ML-r2SCAN gives trigonal Ta₃Mn₇WAl [No. 156] a predicted Eg of 0.0 eV.
ML-HSE06 gives the (10-2) surface of Na3GaTe3 [P21/c] (from the bulk band edges) an IP of 4.8 eV.
ML-r2SCAN gives the 4H-SiC (0001)–RuSb interface an interfacial energy of 1.3 J/m².
ML-r2SCAN+rVV10 gives monoclinic Y₆RhS₅ [No. 12] a ΔHf of -2.1 eV per atom.
ML-r2SCAN+rVV10 gives rhombohedral Rb₄SrCl₆ [No. 167] a predicted Eg of 5.6 eV.
ML-r2SCAN gives Rb and Sn on each other's sites in RbNaHgSnTe4 [I-4] (charge: 0) a formation energy of a pair of neighbouring anti-site defects of 2.7 eV.
ML-r2SCAN+rVV10 with HSE06 band edges predicts that Im-3m K(110) on Pnma GdGaO3(001) (remark: this method failed a lab check; 4f levels left out) has an n-type SBH of 1.7 eV.
ML-r2SCAN+rVV10 gives the Pt (001)/Ti-terminated Ti₃SiC₂ (0001) interface (remark: this method failed a lab check) an interfacial cleavage energy of 6.4 J/m².
ML-r2SCAN predicts that orthorhombic Li₂Ca₂(CO₃)₃ [No. 69] has a static relative permittivity of 8.
ML-r2SCAN predicts that Pt2Ni [Pnnm] has a compression modulus of 240 GPa.
ML-r2SCAN+rVV10 with HSE06 band edges predicts that the YF₃ (010)/Cu₃TaTe₄ (110) heterointerface has a valence band offset Ev(YF₃) − Ev(Cu₃TaTe₄) of -6.1 eV.
ML-r2SCAN predicts that the monoclinic Pt₂Si₃ (011) surface [No. 14] has a workfunction of 4.9 eV.
ML-r2SCAN gives KAg3Cd(CN)6 [P312] a me* of 0.7 m0.
ML-r2SCAN+rVV10 gives rhombohedral Ga₂O₃ (101̄1)/CrSb (101̄0) (remark: this method failed a lab check) a work of separation (WoS) of 1.2 J/m².
ML-r2SCAN predicts that tetragonal Li₂ZnSiTe₄ [No. 82] has a r2SCAN electronic dielectric constant of 6.2.
ML-r2SCAN+rVV10 gives amorphous Ga-doped La₂O₃ (22 cation % Ga) (remark: a learned potential made the glass) a formation energy of -3.4 eV per atom.
ML-r2SCAN predicts that orthorhombic CaLaGe₂ [No. 38] has a predicted Eg of 0.0 eV.
ML-r2SCAN gives monoclinic SrNb₃O₇N [No. 8] a me* of 1.0 m0.
ML-r2SCAN gives cubic CeHf₇O₁₆ [No. 225] a static relative permittivity of 27.
ML-r2SCAN predicts that orthorhombic CrPd₃Au₄ [No. 71] has a modulus of rigidity of 44 GPa.
ML-r2SCAN predicts that amorphous SiO2/HfO2 with an oxide layer of 50% Ba and 50% U (remark: a learned potential made the glass; this method failed a lab check; the HfO2 is largely crystalline) has a threshold-voltage change (ΔVTH) of -0.60 V.
ML-r2SCAN with HSE06 band edges predicts that ZrAs on α-Ga2O3(0001) (remark: this method failed a lab check) has an n-type SBH of 0.2 eV.
ML-r2SCAN gives the tetragonal PtSiSn (102) surface [No. 131] a surface energy per unit area of 0.7 J/m².
ML-r2SCAN predicts that Ba3La2As2S2O9 [I222] has a static relative permittivity of 18.